Machine-learning estimates, not calculations

LaPt2(100) [Fd-3m] grown on ZnAs2(100) [P21/c] / surrogate r2SCAN+rVV10 (remark: this method failed a lab check: work of separation) / work of separation per unit area 1.9 J/m^2
Ca(111) on HfC(001) (rock salt structure) / surrogate r2SCAN+rVV10 (remark: this method has passed no lab check, and failed one on pairs that react) / interface separation energy 1.7 J/m^2